Neural-network predictions:

[ML-r2SCAN+rVV10] Sr6As2PN (space group P21/c): mean electron mass = 0.23 m_e
[ML-r2SCAN+rVV10] C28H28Cl2Cd2S4O10 (space group P-1): mean electron mass = 8 m_e
[ML-r²SCAN] TiZrCuO5 (space group #19): mean electron mass = 9 m_e
[ML-r²SCAN] Ca3Sn2 (space group P43212): mean electron mass = 0.9 m_e
[ML-r2SCAN+rVV10] YNH3Cl3 (space group #43): mean electron mass = 3 m_e
[ML-r²SCAN] MgGeS2F18 (space group Fm-3m): mean electron mass = 1.0 m_e
[ML-r2SCAN+rVV10] LuRbNa2Sb2 (space group #72): mean electron mass = 1.1 m_e
[ML-r2SCAN+U] TlZrScF7 (space group Pnna): mean electron mass = 8 m_e